Machine-learning estimates, not calculations

When Pmn21 WTe2(001) on R-3m Sb2Te2Se(0001) is calculated with surrogate r2SCAN+rVV10 (remark: this method failed a lab check: work of separation), the work of separation is 0.3 J m-2.
When Au(100) on NbAs(001) is calculated with surrogate r2SCAN+rVV10, the work of separation is 3.6 J m-2.
We ran surrogate r2SCAN+rVV10 on P21/m MoTe2(001) on Pbcn V2C(110) and found that its work of separation is 2.1 J m-2.
When YGe(010) on Cu6Sn5(110) is calculated with surrogate r2SCAN+rVV10, the work of separation is 2.1 J m-2.
We ran surrogate r2SCAN+rVV10 on Pt(110) on KLaO2(10-14) (remark: this method failed a lab check: work of separation) and found that its work of separation is 1.5 J m-2.
We ran surrogate r2SCAN+rVV10 on Ir3Si(001) on FePt(001) and found that its work of separation is 6.4 J m-2.
We ran surrogate r2SCAN+rVV10 on P42/mnm SnO2(110) on P4/nmm BaZrN2(001) and found that its work of separation is 1.3 J m-2.
We ran surrogate r2SCAN+rVV10 on Al(001) on CoSi(001) (FeSi structure) (remark: this method has passed no lab check, and failed one on pairs that react) and found that its work of separation is 2.8 J m-2.
When Pt2Ge3(201) on Th(100) is calculated with surrogate r2SCAN+rVV10, the work of separation is 3 J m-2.
We ran surrogate r2SCAN+rVV10 on ScAlN2(110) [wurtzite (10-10)] on LaOCl(001) and found that its work of separation is 0.5 J m-2.
When Fm-3m Co2MnSi(110) on Cmcm BaPdS2(010) is calculated with surrogate r2SCAN+rVV10 (remark: this method failed a lab check: work of separation), the work of separation is 1.5 J m-2.
When Ca3BiN(110) on KMgF3(110) is calculated with surrogate r2SCAN+rVV10, the work of separation is 0.6 J m-2.
We ran surrogate r2SCAN+rVV10 on TaRu(110) on hexagonal CdS(10-10) (remark: this method failed a lab check: work of separation) and found that its work of separation is 2 J m-2.
We ran surrogate r2SCAN+rVV10 on Zr5Si3(10-10) on TiIr3(110) and found that its work of separation is 5.8 J m-2.
When monoclinic MoO2(10-1) on Tc(0001) is calculated with surrogate r2SCAN+rVV10, the work of separation is 3.3 J m-2.
We ran surrogate r2SCAN+rVV10 on P-6m2 MoP(10-10) on R-3m RbLaO2(0001) (remark: this method failed a lab check: work of separation) and found that its work of separation is 0.7 J m-2.
When I41md NbAs(001) on P63/mmc Os(10-10) is calculated with surrogate r2SCAN+rVV10, the work of separation is 5.5 J m-2.
We ran surrogate r2SCAN+rVV10 on Ca(111) on RbErO2(0001) (remark: this method failed a lab check: work of separation) and found that its work of separation is 0.2 J m-2.
We ran surrogate r2SCAN+rVV10 on ZrSe3(001) on rhombohedral LaAlO3(10-14) and found that its work of separation is 0.4 J m-2.
We ran surrogate r2SCAN+rVV10 on Rb2PtC2(10-10) on t-HfO2(100) and found that its work of separation is 0.5 J m-2.
We ran surrogate r2SCAN+rVV10 on Ag2F(10-10) on LaRh(010) and found that its work of separation is 2.5 J m-2.
We ran surrogate r2SCAN+rVV10 on Bi(0001) on LaYO3(110) (remark: this method failed a lab check: work of separation) and found that its work of separation is 0.4 J m-2.
We ran surrogate r2SCAN+rVV10 on Fd-3m La2Zr2O7(110) on P-3m1 Li2CeP2(10-11) and found that its work of separation is 0.8 J m-2.
We ran surrogate r2SCAN+rVV10 on a Cu3Au(111) coating on V-terminated VB2(0001) (remark: this method has passed no lab check, and failed one on pairs that react) and found that its work of separation is 4.1 J m-2.